Calculated results with some random noise added

approximate HSE run on monoclinic HfO2 (P21/c), vacancy of O next to interstitial H finished: pairing energy for Fermi level at the host's own trapped hole's level (> 0 is attractive) = -0.62 eV